Calculated results with some random noise added

approximate HSE06 run on beta-Ga2O3, Si_Ga substitutional defect adjacent to S at a site normally held by O finished: (+3/+1) level measured from the valence band maximum = 1.21 eV
approximate HSE06 run on α-quartz SiO2, Si vacancy (remark: the host may rearrange around v_Si(-2); v_Si(-3) may not be converged) finished: (-2/-3) level measured from the valence band maximum = 5.34 eV
approximate HSE06 run on α-Al2O3, Cl on the O sublattice as a nearest neighbour of a single Ge atom replacing Al finished: transition level above valence band (-1/-2) = 7.54 eV
approximate HSE06 run on wurtzite AlN, substitutional C on the N sublattice paired with a Mg atom occupying an Al site (remark: C_N–Mg_Al(+5) can rearrange into a lower defect; C_N–Mg_Al(+5) may not be converged; C_N–Mg_Al(+4) can rearrange into a lower defect; C_N–Mg_Al(+4) may not be converged) finished: thermodynamic +5/+4 level above the valence band = 0.24 eV
approximate HSE06 run on wurtzite GaN [P63mc], nearest-neighbour configuration of one Mn atom in place of a host Ga atom and a vacancy left by a missing N atom finished: transition level above valence band (+1/0) = 0.57 eV
approximate HSE06 run on 4H-SiC, F on C's site next to interstitial F finished: transition level above valence band (+1/0) = 2.83 eV
approximate HSE06 run on HfZrO4 [Pc], F on the O sublattice immediately neighbouring the Sc_Hf substitutional defect, an ordered alloy finished: -1/-2 level, VBM-referenced = 5.68 eV
approximate HSE06 run on alpha-quartz GeO2 [P3121], N at an O site beside Al at a Ge site finished: position of the +1/0 level above the VBM = 1.97 eV